{"compound": "(110) Ca2NbPd4Zr surface", "space_group": "P4/nmm, No. 129", "method": "an ML model of the study of adsorption in HSE06+D4 (starting from r2SCAN+rVV10's structures)", "energy change on hydrogen adsorption using the HSE06 hybrid functional with Grimme's D4 dispersion [eV]": -0.96}
{"compound": "Ta2As3PPd2", "space_group": "P2/m", "system": "(111) surface", "method": "an ML model of the study of adsorption in HSE06 (starting from r2SCAN's structures)", "H adsorption energy (HSE06) [eV]": -0.44}
{"compound": "(11-1) Ag2CdS2Se2Ti surface", "space_group": "P2/m, No. 10", "method": "an ML model of the study of adsorption in HSE06+D4 (starting from r2SCAN+rVV10's structures)", "energy change on sulfur adsorption using the HSE06 hybrid functional with Grimme's D4 dispersion [eV]": 0.31}
{"compound": "(114) Ni13Sb2Ta3Ti2 surface", "space_group": "P-4m2, No. 115", "method": "ML-RPBE", "adsorption energy of OH calculated with the RPBE functional [eV]": -1.18}
{"compound": "Zr39Al8VRh6", "space_group": "I41/a", "system": "(001) surface", "method": "an ML model of the study of adsorption in HSE06+D4 (starting from r2SCAN's structures)", "energy change on oxygen adsorption using the HSE06 hybrid functional with Grimme's D4 dispersion [eV]": -3.43}
{"compound": "Fe7Cu6Si3", "space_group": "P4/mmm", "system": "(001) surface", "method": "an ML model of the study of adsorption in HSE06+D4 (starting from r2SCAN's structures)", "energy change on hydrogen adsorption using the HSE06 hybrid functional with Grimme's D4 dispersion [eV]": -0.35}
{"compound": "V5GeIrS4O8", "space_group": "P21/c", "system": "(11-3) surface", "method": "an ML model of the study of adsorption in HSE06+D4 (starting from r2SCAN's structures)", "HSE06-D4 adsorption energy of CO [eV]": -1.80}
{"compound": "Hf3Zr6C8", "space_group": "P-31m", "system": "(11-22) surface", "method": "an ML model of the study of adsorption in HSE06 (starting from r2SCAN's structures)", "ΔE_ads(NH3) at the HSE06 level [eV]": -1.23}
{"compound": "(110) Fe5Si3 surface", "space_group": "Im-3m, No. 229", "method": "ML-r²SCAN", "E_ad of O using r²SCAN [eV]": -0.87}
{"compound": "(11-26) Mg3O6Te surface", "space_group": "R-3, No. 148", "method": "ML-RPBE", "ΔE_C (RPBE) [eV]": 3.71}
{"compound": "(10-13) AgMg5 surface", "space_group": "P-6m2, No. 187", "method": "ML-RPBE", "ΔE_Cl (RPBE) [eV]": -1.81}
{"compound": "Y4Ir5", "space_group": "I4/mmm", "system": "(301) surface", "method": "an ML model of the study of adsorption in HSE06+D4 (starting from r2SCAN's structures)", "HSE06-D4 adsorption energy of CO [eV]": -3.02}
{"compound": "(211) Ge3MoP5 surface", "space_group": "P23, No. 195", "method": "ML-RPBE", "ΔE_H (RPBE) [eV]": -0.34}
{"compound": "(101) As2P4Se surface", "space_group": "P42/mnm, No. 136", "method": "an ML model of the study of adsorption in HSE06 (starting from r2SCAN's structures)", "H adsorption energy (HSE06) [eV]": 0.11}
{"compound": "(011) Al6Th surface", "space_group": "Pnma, No. 62", "method": "ML-r²SCAN", "E_ads of H2O (r2SCAN) [eV]": -0.72}
{"compound": "(104) Hf3W13 surface", "space_group": "Amm2, No. 38", "method": "ML-RPBE", "adsorption energy of OH calculated with the RPBE functional [eV]": -1.49}